Estimated by a model fitted to DFT

With estimated HSE, we obtain for the Cr–Ga complex (Crᵢ–Ga(Al)) in corundum (alumina) (remark: shallow levels aren't counted) a (-1/-2) charge transition level above the VBM of 7.45 eV.
With ML-estimated HSE, we obtain for Ge on Ga's site next to a vacancy of O in InGaZnO4 [P2/m] (an ordered alloy) (remark: shallow levels aren't counted) a (+3/+1) charge transition level above the VBM of 1.96 eV.
With estimated HSE, we obtain for Fe on Ga's site next to interstitial Na in beta-Ga2O3 [C2/m] (remark: shallow levels aren't counted) a (+2/+1) charge transition level above the VBM of 0.33 eV.
With ML-predicted HSE, we obtain for the Ti–F complex (Ti(Zn)–F(S)) in zincblende zinc sulfide (remark: shallow levels aren't counted) a (+1/-1) charge transition level above the VBM of 2.7 eV.
Calculations on the S–Cl complex (S(N)–Cl(N)) in wurtzite aluminum nitride with estimated HSE (remark: shallow levels aren't counted) yield a (+1/0) charge transition level above the VBM of 5.23 eV.
Calculations on the Ta–Mg complex (Ta(Ga)–Mg(Ga)) in cubic gallium arsenide with ML-HSE (remark: shallow levels aren't counted) yield a (0/-1) charge transition level above the VBM of 1.22 eV.
Calculations on interstitial C next to interstitial K in HfSiO4 [I41/amd] with ML-predicted HSE (remark: shallow levels aren't counted) yield a (-1/-2) charge transition level above the VBM of 6.22 eV.
Calculations on Na on Hf's site next to P on Hf's site in monoclinic HfO2 [P21/c] with ML-estimated HSE (remark: shallow levels aren't counted) yield a (+2/+1) charge transition level above the VBM of 0.48 eV.
Calculations on the Ni–Li complex (Ni(Ge)–Li(Ge)) in quartz-type germanium dioxide with ML-predicted HSE (remark: shallow levels aren't counted) yield a (-2/-3) charge transition level above the VBM of 3.96 eV.
With estimated HSE, we obtain for the O–Ga complex (Oᵢ–Ga(Zr)) in baddeleyite (zirconia) (remark: shallow levels aren't counted) a (-1/-3) charge transition level above the VBM of 2.7 eV.
With ML-predicted HSE, we obtain for the O–Ag complex (Oᵢ–Ag(Sn)) in rutile tin dioxide (remark: shallow levels aren't counted) a (-1/-2) charge transition level above the VBM of 2.16 eV.
Calculations on the vacancy–Y complex (V(Si)–Y(Si)) in orthorhombic disilicon dinitride oxide [Cmc2₁, No. 36] with ML-predicted HSE (remark: shallow levels aren't counted) yield a (+1/0) charge transition level above the VBM of 0.9 eV.